ML-r2SCANh gives ordered Ba1.5Sr1.5Ta2S5N2 (space group Cc) a static k value of 15.0.

ML-r2SCAN+rVV10 predicts that ZnNb12Se16 (space group P-1) has an estimated band gap Eg of 0.00 eV.

ML-HSE06 hybrid DFT predicts that aluminum molybdenum oxide (Al2MoO6) (space group P2_1/c) has an estimated band gap Eg of 2.93 eV.

an ML model of a dielectric-dependent hybrid with spin–orbit coupling gives the β-AlIn0.25Ga0.75O3/β-Al0.5In0.5GaO3 heterojunction grown on β-Al0.5Ga1.5O3(−201) (remark: this method failed a lab check) a band offset VBM(β-AlIn0.25Ga0.75O3) − VBM(β-Al0.5In0.5GaO3) of -0.47 eV.

ML-r2SCAN+rVV10 with HSE06 band edges gives a ScRh3(100) (Pm-3m)/GeO2(100) (P4_2/mnm) stack (remark: this method failed a lab check) an n-type Schottky barrier of 0.08 eV.

ML-r2SCAN meta-GGA gives CsRbNa2Li12Ge4O16 (space group I4/m) an optical dielectric constant of 2.82.

ML-r2SCAN meta-GGA gives crystalline Ti3Tl on amorphous Al2O3 with 2 O/nm² between them (remark: a learned potential made the glass; this method failed a lab check) an EWF of 3.78 eV.

ML-r2SCAN+U predicts that calcium chromium zirconium oxide (Ca2CrZrO6) (space group I4/m) has an electron band mass of 1.18 m0.

ML-r2SCAN+D3 predicts that melt-quenched amorphous Ga21As34Se45 (at.%) (remark: a learned potential made the glass) has an estimated E_gap (excl. tail states) of 1.61 eV.

ML-r2SCAN+rVV10 gives La3AsTe3 (space group R3c) a formation energy per atom of -1.88 eV/atom.

ML-HSE06 hybrid DFT gives bismuth tantalum oxide (Bi3TaO7) (space group C222_1) a formation energy per atom of -1.71 eV/atom.

ML-HSE06 hybrid DFT predicts that NLi4ZnF3 (space group P2_1/c) has an optical dielectric constant of 2.61.

ML-r2SCAN with HSE06 band edges predicts that ZrRu2 on O-terminated diamond(001) (remark: this method failed a lab check) has an n-type Schottky barrier of 3.45 eV.

ML-r2SCAN meta-GGA predicts that Yb2Y3Fe3Ni3Ge7 (space group P63mc) has a shear modulus of elasticity of 57 GPa.

ML-r2SCAN+rVV10 with HSE06 band edges gives a Co2Si(100) (Pnma)/SiB3(100) (Imma) stack (remark: this method failed a lab check) an n-type Schottky barrier of 1.03 eV.

ML-r2SCAN with HSE06 band edges gives Y on 6H-SiC(000-1) (remark: this method failed a lab check) an n-type Schottky barrier of 1.99 eV.

ML-HSE06 with spin–orbit coupling predicts that the Hg0.3125Cd0.6875S0.125Se0.875/InGaAs (In fraction 0.625) heterojunction grown on GaAs(001) (remark: this method failed a lab check) has a band offset CBM(In0.625Ga0.375As) − CBM(Hg0.3125Cd0.6875S0.125Se0.875) of 0.43 eV.

ML-r2SCAN+rVV10 predicts that niobium boride (Nb3B2) (space group P4/mbm) has a bulk modulus of 253 GPa.

ML-r2SCAN+rVV10 with HSE06 band edges predicts that single-layer PdS2 on a Sc(0001) electrode (remark: this method failed a lab check) has an n-type Schottky barrier of 1.25 eV.

an ML model of the study of adsorption in HSE06 (starting from r2SCAN's structures) gives the molybdic anhydride(100) surface (space group Pnma) an adsorption energy E_ads of CO calculated with the HSE06 hybrid functional of -0.21 eV.

ML-r2SCAN+rVV10 gives BiHCl in bilayer form (remark: this method failed a lab check) a work of separation W_sep of 0.276 J/m^2.

ML-r2SCAN+rVV10 predicts that amorphous Ti87La13 oxide (remark: a learned potential made the glass) has a formation energy relative to the pure elements of -3.40 eV/atom.

ML-r2SCAN meta-GGA predicts that BaSc4Ag (space group Cmmm) has a shear modulus of elasticity of 20.4 GPa.

ML-r2SCAN meta-GGA predicts that Lu3Sn on amorphous HfO2 (remark: a learned potential made the glass; this method failed a lab check) has an EWF of 3.29 eV.

ML-r2SCAN+rVV10 gives ZrTe3(10-1) (P2_1/m)/CuGaS2(110) (I-42d) (remark: this method failed a lab check) a W_sep of 0.35 J/m^2.

ML-r2SCAN+rVV10 gives Ru(10-11) (P6_3/mmc)/FePt(001) (P4/mmm) (remark: this method failed a lab check) a W_sep of 5.61 J/m^2.

ML-RPBE gives a (102) slab of Ho-Cu-Ga compound Ho2CuGa (space group P4/mmm) a RPBE adsorption energy of H of -0.65 eV.

ML-HSE06 hybrid DFT predicts that the Zr(TeO3)2(100) surface (space group Pbcm) (from the bulk band edges) has an ionization potential (IP) of 7.24 eV.

ML-HSE06 with spin–orbit coupling gives the AlAs/Hg0.1875Zn0.1875Mg0.625S heterojunction grown on Al0.3125Ga0.6875As(001) (remark: this method failed a lab check) a band offset VBM(AlAs) − VBM(Hg0.1875Zn0.1875Mg0.625S) of 1.40 eV.

ML-r2SCAN, quasi-harmonic to first order predicts that the Ti-Nb-In compound TiNb2In2 (space group C2) has an average linear CTE at 300 K (r2SCAN) of 9.2 ppm/K.

ML-r2SCAN+rVV10 predicts that Ba2Bi2O5(100) (P2_1/c)/Cu2ZnSiS4(010) (Pmn2_1) (remark: this method failed a lab check) has a W_sep of 0.62 J/m^2.

ML-r2SCAN with hybrid band edges predicts that ScLuO3 on top of GaN (remark: a learned potential made the glass; this method failed a lab check) has a CBO (barrier for electrons) of 1.60 eV.